# Learned estimates of DFT results for known or invented materials (not calculations)

ZnRhMgSr in R3m was studied in ML-DFT (r2SCAN), where its elastic constant (C11) equals 96 GPa.
Within ML-DFT (r2SCAN), Au7P10F in P-31m is found to have an elastic constant (C11) of 139 GPa.
KPrSiSe4 in P21 was studied in ML-r2SCAN+rVV10, where its elastic constant (C11) equals 52 GPa.
MgTiMnS3O12 in Cc was studied in ML-r2SCAN+U, where its elastic constant (C11) equals 148 GPa.
Within ML-DFT (r2SCAN), Au5Rh5Ag2Zn16 in P63/mmc is found to have an elastic constant (C11) of 202 GPa.
Within ML-DFT (r2SCAN), InPtPdCa in P63mc is found to have an elastic constant (C11) of 144 GPa.
Within ML-DFT (r2SCAN), Pt3Sn4Ga17Sc9Y4 in P4/mmm is found to have an elastic constant (C11) of 156 GPa.
Within ML-DFT (r2SCAN), In2CoPd6 in P-62m is found to have an elastic constant (C11) of 213 GPa.
CaRuSi4 in Cmmm was studied in ML-DFT (r2SCAN), where its elastic constant (C11) equals 219 GPa.
Within ML-DFT (r2SCAN), Ga3Sr in Pm-3m is found to have an elastic constant (C11) of 80 GPa.
Y2Te2S in Cmcm was studied in ML-DFT (r2SCAN), where its elastic constant (C11) equals 101 GPa.
Within ML-DFT (r2SCAN), Co2CuY2 in Immm is found to have an elastic constant (C11) of 140 GPa.